Crystal; Method; Remark; Work of separation (WoS) [J/m^2]
zirconium disulfide (0001)/LSO(20-1); ML-r2SCAN+rVV10; this method failed a lab check; 0.52
lithium arsenide (10-10)/magnesium pyrovanadate (001); ML-r2SCAN+rVV10; this method failed a lab check; 0.84
indium nitride (11-20)/barium stannate (110); ML-r2SCAN+rVV10; this method failed a lab check; 1.57
actinium dihydride (110)/K2PtS2(011); ML-r2SCAN+rVV10; this method failed a lab check; 0.69
titanium nitride (100)/calcium dialuminate (100); ML-r2SCAN+rVV10; this method failed a lab check; 0.90
zirconium disulfide (0001)/CaTi2O4(001); ML-r2SCAN+rVV10; this method failed a lab check; 1.36
hafnium ditelluride (0001)/cubic tantalum nitride (100); ML-r2SCAN+rVV10; this method failed a lab check; 0.95
silver molybdate (111)/HoMg(100); ML-r2SCAN+rVV10; this method failed a lab check; 4.55